# Approximate values from a learned model for known or invented materials (not calculations)

We ran ML-r2SCAN on Mg3Ru2 (Cm) and found that its shear elastic modulus is 46.3 GPa.

We ran ML-r2SCAN+rVV10 on SrGa2Ag3Pt2 (Fm-3m) and found that its shear elastic modulus is 27.6 GPa.